Values estimated by a neural network for known or invented materials (not simulated directly)

- stack with a mixed oxide of bismuth (50%) and scandium (50%) between amorphous SiO$_2$ and amorphous HfO$_2$: ML-r2SCAN (remark: a learned potential made the glass; this method failed a lab check; the HfO2 is largely crystalline) Vth change -0.457 V
- W (Fm-3m), dilute Sc solute: ML-r2SCAN ΔH$_{sol}$ (elemental solute reference) 0.26 eV